Estimated by a model fitted to DFT

crystal & method & interface separation energy [J m-2] \\
\hline
cubic LaRu2(100) deposited on C15 ZrW2(100) & ML-predicted r2SCAN+rVV10 & 5.49 \\